Task: estimate the ML-r2SCAN meta-GGA result for AgAsSe3 in C2.
Answer: r2SCAN electronic dielectric constant 10.7

Q: What does ML-r²SCAN and PBEsol+U give for Ra2Cu2CoPo2S2 in I4/mmm?
A: The clamped-ion dielectric permittivity ε(∞) is 12.8.

Task: estimate the ML-r2SCAN meta-GGA result for K2RbNa2LiTh3Cl18 in P-1.
Answer: r2SCAN electronic dielectric constant 2.69

Q: What does ML-HSE06 hybrid DFT give for Mn8V5As2O23 in P-1?
A: The clamped-ion dielectric permittivity ε(∞) is 4.52.

Q: What does ML-r2SCAN meta-GGA give for lutetium gallium hafnium oxide (LuGaHfO5) in Pnma?
A: The clamped-ion dielectric permittivity ε(∞) is 3.96.

Task: estimate the ML-r²SCAN+U and HSE06 result for GeV2MoO10 in P21.
Answer: clamped-ion dielectric permittivity ε(∞) 3.99

Q: What does ML-PBE0 give for gadolinium molybdenum oxide (Gd2MoO6) in P321?
A: The clamped-ion dielectric permittivity ε(∞) is 4.37.

Q: What does ML-HSE06 hybrid DFT give for RbLi(GaH4)2 in Cmc21?
A: The clamped-ion dielectric permittivity ε(∞) is 2.66.

Task: estimate the ML-HSE06 hybrid DFT result for BaCeCuS3 in P1.
Answer: clamped-ion dielectric permittivity ε(∞) 5.70

Task: estimate the ML-HSE06 hybrid DFT result for radium neodymium cobalt sulfide (RaNd2CoS5) in I4/mcm.
Answer: clamped-ion dielectric permittivity ε(∞) 6.40

Task: estimate the ML-HSEsol result for TlSmW2O8 in C2/c.
Answer: clamped-ion dielectric permittivity ε(∞) 4.45

Q: What does ML-DFT (PBEsol) give for calcium manganese rhenium oxide (CaMn5Re2O13) in R3c?
A: The clamped-ion dielectric permittivity ε(∞) is 7.63.